CsLuCdSe3 (space group No. 63) / ML-r2SCAN+rVV10 / isotopically pure average lattice thermal conductivity at room temperature (r2SCAN, BTE): 1.35 W m-1 K-1
F-43m CdTe(110) on P-4m2 Ga2AsP(001) [zincblende (100)], coincidence cell 4 / ML-r2SCAN+rVV10 with HSE06 band edges / band offset VBM(film) − VBM(substrate): -0.37 eV
SrAgBiSe3 (space group P21/m) / ML-r2SCAN and r2SCAN+rVV10 / electronic part of the relative permittivity (εel): 8.9
LaCr4C4 (space group No. 87) / ML-r2SCAN meta-GGA / unscreened plasma frequency: 2.23 eV
Mg2Ni2In (space group No. 15) / ML-r2SCAN meta-GGA / bulk modulus: 85 GPa
TiN(110)/ML MoSe2 / ML-r2SCAN+rVV10 with HSE06 band edges (remark: this method failed a lab check) / barrier height ΦBn: 0.42 eV
Co3Ru4 (space group R-3m), (10-11) surface / ML-r2SCAN meta-GGA / surface energy σ: 2.48 J/m2
Cr9Co3Cu9Ag3Te32 (space group No. 166) / ML-rev-vdW-DF2 / E_form: -0.05 eV/atom
BaPa3Si9Sb4Rh5 (space group No. 2), (102)-oriented surface / ML-r2SCAN meta-GGA / surface energy σ: 1.13 J/m2
BaSi/3C-SiC(100) Schottky contact / ML-r2SCAN meta-GGA / interfacial energy γ: 1.67 J/m2
LaP2OsO8F4 (space group P1), P on La's site / ML-r2SCAN+rVV10 with HSE06 band edges (remark: further charges may be stable) / (-/0) thermodynamic transition level above the valence band edge: 2.47 eV
I4/mmm Sr2ZnN2(001) on P42/mnm SnO2(100) / ML-r2SCAN+rVV10 with HSE06 band edges / band offset VBM(film) − VBM(substrate): 3.07 eV
Na4MnW3O12 (space group P1) / ML-r2SCAN+U / bulk modulus: 96 GPa
RbGa2V5O16 (space group Pc) / ML-r2SCAN meta-GGA / bulk modulus: 37.0 GPa
Be8SnPo10 (space group No. 17), temperature: 300 / ML-r2SCAN+rVV10 / isotopically pure average lattice thermal conductivity at room temperature (r2SCAN, BTE): 7.6 W m-1 K-1
Fm-3m NaCl(100) on Pna21 MgGeN2(100) / ML-r2SCAN+rVV10 with HSE06 band edges / band offset VBM(film) − VBM(substrate): -2.25 eV
C3H3Br2Li2Co3 (space group P63mc) / ML-r2SCAN+rVV10 / CBM effective mass: 3.6 m_e
In0.25Ga0.75As0.8125Sb0.1875/In0.6875Al0.3125As0.0625P0.9375 grown on AlAs0.375P0.625(001) / ML-HSE06 with spin–orbit coupling (remark: this method failed a lab check) / band offset CBM(second layer) − CBM(first layer): 0.25 eV
Zr2Ge2SbTe (space group No. 99) / ML-r2SCAN meta-GGA / predicted E_gap: 0.00 eV
LuCu2Si (space group Pnma), (101) surface / ML-r2SCAN meta-GGA / work function Φ: 3.21 eV
Ge7Si25 (space group No. 1), Mo substituting for Ge (Mo_Ge), in the growth environment that most promotes this defect / ML-r2SCAN with HSE06 band edges (remark: further charges may be stable) / defect formation energy with EF halfway between the VBM and CBM: 3.17 eV
Te0.7Se0.2Ga0.1 glass / an ML model of a learned potential / mass density: 5.45 g/cc
SrGd2O4 (space group Fd-3m), O vacancy / ML-DD-RSH-CAM (remark: further charges may be stable) / (0/+) thermodynamic transition level above the valence band edge: 4.92 eV
Sr2WCd (space group P21/m), (10-1) surface / ML-r2SCAN meta-GGA / work function Φ: 2.49 eV
Ra4GaTaO8 (space group P213) / ML-r2SCAN+U / mh*: 8.5 m_e
Ti2Ga8Mo12C3N4 (space group No. 164) / ML-r2SCAN meta-GGA / modulus of rigidity: 113 GPa
Mg4SiGe3O12 (space group No. 8), single Ge ↔ Mg site swap, charge: 0 / ML-r2SCAN meta-GGA / energy required to interchange two atoms on nearby lattice sites: 1.29 eV
AlSiOxNy glass (Al:Si = 57:43, O:N = 66:34) / ML-r2SCAN+rVV10 (remark: a learned potential made the glass) / mass density: 2.95 g/cc
In0.1875Ga0.8125As0.625Sb0.375/Al0.625Ga0.375As0.4375Sb0.5625 grown on GaSb(001) / ML-HSE06 with spin–orbit coupling (remark: this method failed a lab check) / band offset CBM(second layer) − CBM(first layer): 0.80 eV
CrMn2GeC (space group No. 140), (312)-oriented surface / ML-DFT (PBEsol) / work function Φ: 4.48 eV
TiB2/Si(110) Schottky contact, with segregated Li / ML-r2SCAN meta-GGA / interfacial energy γ: 1.61 J/m2
Na2N (space group No. 129) / ML-r2SCAN, quasi-harmonic to first order / r²SCAN orientation-averaged coefficient of linear thermal expansion at room temperature: 33.9 10⁻⁶/K